Machine-learning estimates, not calculations

cubic TaIr₃ (111) with a hexagonal vanadium aluminum carbide (0001) overlayer was studied in ML-r2SCAN+rVV10, where its work of separation W_sep equals 6.81 J m-2. cubic strontium oxide (100) with an orthorhombic Nb₂B₃ (010) overlayer was studied in ML-r2SCAN+rVV10 (remark: this method failed a lab check: work of separation), where its work of separation W_sep equals 0.87 J m-2.